Machine-learning estimates, not calculations

the Ta(110)–C-terminated WC(0001) (tungsten carbide type) interface was studied in estimated r²SCAN+rVV10 (remark: this method has passed no lab check, and failed one on pairs that react), where its ideal work of separation (W_sep) equals 8.3 J/m^2. FeB-type TiB(001) deposited on rhombohedral NaN3(11-20) was studied in estimated r²SCAN+rVV10 (remark: this method failed a lab check: work of separation), where its separation work equals 1.2 J/m^2. Within estimated r²SCAN+rVV10, tetragonal ScVO4(100) deposited on trigonal Pr2O3(0001) is found to have a separation work of 1.3 J/m^2. tetragonal CoSn2(101) deposited on orthorhombic Sr2Sn(100) was studied in estimated r²SCAN+rVV10 (remark: this method failed a lab check: work of separation), where its separation work equals 1.1 J/m^2.